Estimated by a model fitted to DFT

- hcp Lu(10-11)/cubic MgAg(110) stack: ML-predicted r2SCAN+rVV10 separation work 2.3 J/m2
- tetragonal Ti3Ge(101)/cubic Ar(111) stack: ML-predicted r2SCAN+rVV10 (remark: this method failed a lab check: work of separation) separation work 0.2 J/m2
- cubic SrHg(111)/tetragonal LaOBr(001) stack: ML-predicted r2SCAN+rVV10 (remark: this method failed a lab check: work of separation) separation work 0.4 J/m2
- tetragonal Ba2ZnN2(001)/cubic SnF3(100) stack: ML-predicted r2SCAN+rVV10 separation work 1.5 J/m2
- Pnma LaAsTe(001) on P-3m1 CaMg2As2(10-11): ML-predicted r2SCAN+rVV10 separation work 0.8 J/m2
- bcc Nb(110)/rhombohedral Sr2NBr(10-14) stack: ML-predicted r2SCAN+rVV10 (remark: this method failed a lab check: work of separation) separation work 1.2 J/m2
- hexagonal NiSb(0001)/β-ZrMo2O8(20-1) stack: ML-predicted r2SCAN+rVV10 (remark: this method failed a lab check: work of separation) separation work 1.8 J/m2
- P4/mmm MnGa(001) on P42/mnm CoF2(101): ML-predicted r2SCAN+rVV10 (remark: this method failed a lab check: work of separation) separation work 1.9 J/m2